Crystal, Symmetry, Method, Birefringence at 589 nm
S20H22F4I2N4Se2, P-1, ML-r2SCAN+rVV10 shifted to the HSE06 gap, 0.4